Estimates for ideal, clean interfaces

Formula  Functional  Work of separation [J/m²]
RuAl(110) [Pm-3m] covered by FeRh(111) [Pm-3m]  ML-estimated r²SCAN+rVV10  3.86